Estimates for ideal, clean interfaces

crystal & theory & remark & ideal work of separation [J m⁻²] \\
\hline
Nb$_{21}$S$_{8}$(100) (I4/m) on Cs$_{2}$Se$_{3}$(110) (Cmc2$_{1}$) & ML-estimated r²SCAN+rVV10 & this method failed a lab check: work of separation & 1.59 \\
Rh(110) (Fm$\bar{3}$m) on Te$_{3}$SeO$_{8}$(001) (P$\bar{1}$) & ML-estimated r²SCAN+rVV10 & this method failed a lab check: work of separation & 1.03 \\
Bi(0001) (R$\bar{3}$m) on 4H SiC(10$\bar{1}$0) & ML-estimated r²SCAN+rVV10 & this method failed a lab check: work of separation & 1.23 \\
NbRh$_{3}$(110) (Pm$\bar{3}$m) on LaGaO$_{3}$(001) (Pnma) & ML-estimated r²SCAN+rVV10 & this method failed a lab check: work of separation & 2.4 \\
TiAl(101) (P4/mmm) on Bi$_{3}$Se$_{4}$(0001) (R$\bar{3}$m) & ML-estimated r²SCAN+rVV10 & - & 2.07 \\
WC(11$\bar{2}$0) (P$\bar{6}$m2) on TiAlN$_{2}$(110) (P4/mmm) [rock salt (100)] & ML-estimated r²SCAN+rVV10 & - & 2.53 \\
Nb$_{2}$GaC(10$\bar{1}$0) (P6$_{3}$/mmc) on YbSi$_{2}$(11$\bar{2}$1) (P6/mmm) & ML-estimated r²SCAN+rVV10 & - & 1.9 \\
C2/m TiO(20-1) on P63/mmc Zr(10-10) & ML-estimated r²SCAN+rVV10 & - & 2.7 \\
Al(100) (Fm$\bar{3}$m) on MoO$_{2}$(101) (P4$_{2}$/mnm) & ML-estimated r²SCAN+rVV10 & - & 2.35 \\
Au$_{2}$O$_{3}$(010) (Fdd2) on YTaO$_{4}$(010) (P2/c) & ML-estimated r²SCAN+rVV10 & - & 1.45 \\
Hf$_{3}$Ge(100) (P4$_{2}$/n) on ScB$_{12}$(100) (Fm$\bar{3}$m) & ML-estimated r²SCAN+rVV10 & - & 5.23 \\
LuMg(111) (Pm$\bar{3}$m) on FeAs$_{2}$(001) (Pnnm) & ML-estimated r²SCAN+rVV10 & this method failed a lab check: work of separation & 3.65 \\
W$_{2}$B(001) (I4/mcm) on Au(110) (Fm$\bar{3}$m) & ML-estimated r²SCAN+rVV10 & - & 3.73 \\
Fm-3m Fe3Al(110) on I41/amd Sn(100) & ML-estimated r²SCAN+rVV10 & - & 2.3 \\
P4/mmm TiAl(001) on I-42m Cu2CdSiTe4(001) & ML-estimated r²SCAN+rVV10 & this method failed a lab check: work of separation & 2.64 \\
ThTe(110) (Pm$\bar{3}$m) on MnF$_{2}$(100) (P4$_{2}$/mnm) & ML-estimated r²SCAN+rVV10 & this method failed a lab check: work of separation & 1.37 \\
NbN(10$\bar{1}$1) (P$\bar{6}$m2) on Ta$_{2}$Ni(101) (I4/mcm) & ML-estimated r²SCAN+rVV10 & - & 4.73 \\
Cmcm SrSn(001) on R-3m RbTbSe2(10-14) & ML-estimated r²SCAN+rVV10 & this method failed a lab check: work of separation & 0.54 \\
Pnma NiGe(001) on R-3m RbErS2(0001) & ML-estimated r²SCAN+rVV10 & this method failed a lab check: work of separation & 0.31 \\
film of CuZn(110) on C-terminated Ti$_{3}$AlC(001) (antiperovskite type) & ML-estimated r²SCAN+rVV10 & this method has passed no lab check, and failed one on pairs that react & 2.57 \\
Cu$_{2}$ZnSiS$_{4}$(010) (Pmn2$_{1}$) on InN(0001)A (P6$_{3}$mc) & ML-estimated r²SCAN+rVV10 & - & 0.97 \\
RhTe(10$\bar{1}$1) (P6$_{3}$/mmc) on CdSiAs$_{2}$(110) (I$\bar{4}$2d) & ML-estimated r²SCAN+rVV10 & this method failed a lab check: work of separation & 1.25 \\
F-43m BP(110) on R-3m Tl2O(0001) & ML-estimated r²SCAN+rVV10 & - & 0.4 \\
Pd(111) (Fm$\bar{3}$m) on ScS(100) (Fm$\bar{3}$m) & ML-estimated r²SCAN+rVV10 & - & 2.95 \\
NbAs(001) (I4$_{1}$md) on ZrSi(010) (Cmcm) & ML-estimated r²SCAN+rVV10 & - & 4.15 \\
Ce(111) on CdF2(111) (fluorite structure) & ML-estimated r²SCAN+rVV10 & this method failed a lab check: a work of adhesion's change between two substrates & 2.83 \\
CaCd$_{2}$P$_{2}$(0001) (P$\bar{3}$m1) on CaCN$_{2}$(01$\bar{1}$2) (R$\bar{3}$m) & ML-estimated r²SCAN+rVV10 & - & 0.69 \\
Fd-3m Bi2Ir2O7(110) on Fd-3m Y2Ti2O7(110) & ML-estimated r²SCAN+rVV10 & this method failed a lab check: work of separation & 2.29 \\
F-43m ZnTe(110) on F-43m InP(100) & ML-estimated r²SCAN+rVV10 & - & 0.68 \\
TiO(20$\bar{1}$) (C2/m) on SrCl$_{2}$(111) (Fm$\bar{3}$m) & ML-estimated r²SCAN+rVV10 & this method failed a lab check: work of separation & 0.43 \\
film of Mg(0001) on N-terminated TaN(10$\bar{1}$2) (tungsten carbide structure) & ML-estimated r²SCAN+rVV10 & this method has passed no lab check, and failed one on pairs that react & 2.3 \\
Cu(100) (Fm$\bar{3}$m) on NbIr(110) (P4/mmm) & ML-estimated r²SCAN+rVV10 & - & 4.08 \\